Rough figures, taken from calculations and perturbed at random

[approximate r2SCAN meta-GGA] polar orthorhombic HfO2, interstitial F (F_i) diffusion, singly negative: ΔE_m ([1 0 0] direction) = 0.58 eV